Machine-learning estimates, not calculations

4H-SiC, chlorine–nitrogen defect pair (Cl_C–N_C)
functional: surrogate HSE06
remark: shallow levels aren't counted
donor level (+/0) above E_v: 2.3 eV